Calculated results with some random noise added

Formula & Space group & System & Theory & Result \\
\hline
α-Al2O3 & - & complex of a H_i interstitial and an extra, interstitial O atom & approximate HSE06 & transition level above valence band (+1/-1) 3.81 eV \\
HfZrO4 & Pc & La-on-Zr substitution adjacent to one C atom in place of a host O atom, an ordered alloy & approximate HSE06 & complex binding energy for total charge -1 0.57 eV \\